Surrogate-model predictions

| Compound | Symmetry | System | Method | Result |
|---|---|---|---|---|
| bixbyite In2O3 | Ia-3 | titanium replacing an indium atom next to yttrium in place of one indium atom | ML-predicted HSE06 | energy gain upon Ti_In(+1) + Y_In(0) → Ti_In–Y_In(+1) 0.1 eV |
| diamond cubic Si | Fd-3m | Ti at a Si site paired with a C_i interstitial | ML-estimated HSE06 | neutral binding energy 0.71 eV |
| m-ZrO2 | - | Sr on the Zr sublattice and Lu occupying one Zr site side by side | ML-predicted HSE06 | fixed-charge binding energy (q = -3) -0.3 eV |
| C | Fd-3m | Fe_C substitution paired with an extra, interstitial K atom | ML-predicted HSE06 | defect-pair binding energy for Fe_C(-1) + K_i(+1) + e⁻ → Fe_C–K_i(-1) 2.31 eV |
| bulk 2H-MoS2 | - | complex of a Se_S substitution and Sr replacing a Mo atom | ML-estimated HSE06 | binding energy of the 0 complex 0.19 eV |
| wurtzite GaN | - | interstitial Li adjacent to Ga at a site normally held by N | estimated HSE06 | binding energy with the Fermi level at the valence band's top -1.25 eV |
| monoclinic HfO2 | P21/c | one N atom in place of a host O atom as a nearest neighbour of Re on the Hf sublattice | ML-HSE06 | association energy for N_O(-1) + Re_Hf(-1) → N_O–Re_Hf(-2) 0 eV |
| β-Ga2O3 | C2/m | Sc on Ga's site next to Se on O's site | ML-HSE06 | binding energy (attraction positive) for Sc_Ga(0) + Se_O(+2) → Sc_Ga–Se_O(+2) -0.04 eV |